| compound | symmetry | case | functional | remark | result |
|---|---|---|---|---|---|
| ML ZrSe$_{2}$ contacted by Pt$_{3}$Sn (111) | - | - | ML-r2SCAN+rVV10 with HSE06 band edges | this method failed a lab check | electron Schottky barrier 0.33 eV |
| hafnium germanide (Hf$_{3}$Ge) | P4$_{2}$/n | (100) slab | ML-DFT (r2SCAN) | - | E$_{surf}$ 2.05 J/m2 |
| CsCl-type TiRe (100) contact on tetragonal AlInP$_{2}$ (100) [zincblende (110)] | - | - | ML-r2SCAN+rVV10 with HSE06 band edges | this method failed a lab check | electron Schottky barrier 1.05 eV |
| Bi2InTe | P63/mmc | (0001) surface | ML-r2SCAN+rVV10 | - | work function Φ 4.33 eV |
| Cl1 Li3 O1 | P3m1 | - | ML-DFT (r2SCAN) | - | κ$_{L}$ (avg., isotopically pure, 300 K, r2SCAN-BTE) 5.3 W/(m·K) |
| gold ruthenium silicide (AuRu$_{3}$Si$_{2}$) | P6/mmm | neutral vacant Ru site, ruthenium chemical potential at its upper limit | ML-DFT (r2SCAN) | - | energy of formation 1.09 eV |
| K12RbMg3I3Br16 | P21/m | - | ML-r2SCAN+rVV10 | - | hole effective mass m$_{p}$* 4.4 m_e |
| zinc nickel germanide (Zn$_{2}$Ni$_{3}$Ge) | Cmmm | (010) slab | ML-DFT (r2SCAN) | - | r2SCAN-calculated adsorption energy E$_{ads}$ for NH$_{3}$ -0.70 eV |
| C$_{10}$H$_{10}$BiBr$_{5}$N$_{2}$ | P-1 | substitutional O on the H site, Δμ at the growth limit of lowest defect ΔH$_{f}$ | ML-r2SCAN with HSE06 band edges | further charges may be stable | formation energy for E$_{F}$ in the middle of the band gap 1.36 eV |
| titanium mercury germanide (Ti$_{4}$Hg$_{2}$Ge) | Fd-3m | (211) slab | ML-DFT (PBEsol) | - | E$_{surf}$ 1.46 J/m2 |
| In$_{0.3125}$Ga$_{0.6875}$As$_{0.3125}$Sb$_{0.6875}$/Al$_{0.125}$Ga$_{0.875}$As$_{0.25}$Sb$_{0.75}$ heterostructure on a (001) In$_{0.25}$Al$_{0.75}$Sb substrate | - | - | ML-HSE06 with spin–orbit coupling | this method failed a lab check | valence band offset ΔE$_{v}$ (positive if lower in Al$_{0.125}$Ga$_{0.875}$As$_{0.25}$Sb$_{0.75}$) -0.03 eV |
| In$_{0.0625}$Al$_{0.9375}$As$_{0.8125}$P$_{0.1875}$/InAlAs (In content 81.25%) heterostructure on a (001) GaAs substrate | - | - | ML-HSE06 with spin–orbit coupling | this method failed a lab check | conduction band offset ΔE$_{c}$ (positive if lower in In$_{0.0625}$Al$_{0.9375}$As$_{0.8125}$P$_{0.1875}$) -0.42 eV |